Estimates for ideal, clean interfaces

[estimated r2SCAN+rVV10] Au(001) on YSi(010) (CrB structure) (remark: this method has passed no lab check, and failed one on pairs that react): separation work = 2.6 J/m^2
[estimated r2SCAN+rVV10] SnO2(110) with a ThP(100) overlayer (remark: this method failed a lab check: work of separation): ideal work of separation (W_sep) = 2.07 J/m^2
[estimated r2SCAN+rVV10] TaB2(10-11) with a Zr5Al3C(10-11) overlayer: ideal work of separation (W_sep) = 3.05 J/m^2
[estimated r2SCAN+rVV10] Im-3m Ir3Ge7(100) on I4/mmm NbPd3(001): ideal work of separation (W_sep) = 3.47 J/m^2
[estimated r2SCAN+rVV10] Ba3Nb2O8(0001) with a TaN(10-11) [P-6m2] overlayer (remark: this method failed a lab check: work of separation): ideal work of separation (W_sep) = 1.25 J/m^2
[estimated r2SCAN+rVV10] Fd-3m HfMo2(111) on Pm-3m TbHg(111): ideal work of separation (W_sep) = 4 J/m^2
[estimated r2SCAN+rVV10] Rh(001)/fluorite-type ThO2(110) stack (remark: this method failed a lab check: a work of adhesion's change between two substrates): separation work = 1.62 J/m^2
[estimated r2SCAN+rVV10] Tb2O2Te(103) with a Ni2In3(0001) overlayer (remark: this method failed a lab check: work of separation): ideal work of separation (W_sep) = 0.9 J/m^2
[estimated r2SCAN+rVV10] Pm-3m ErMg(110) on Fd-3m Si(110) (remark: this method failed a lab check: work of separation): ideal work of separation (W_sep) = 3.1 J/m^2
[estimated r2SCAN+rVV10] Cmcm YGe3(001) on Fm-3m ErAs(100): ideal work of separation (W_sep) = 1.13 J/m^2
[estimated r2SCAN+rVV10] La2Si2O7(001) with a Nb6C5(11-1) overlayer (remark: this method failed a lab check: work of separation): ideal work of separation (W_sep) = 1.51 J/m^2
[estimated r2SCAN+rVV10] Na2Se(111) with a FeP2(101) overlayer: ideal work of separation (W_sep) = 0.41 J/m^2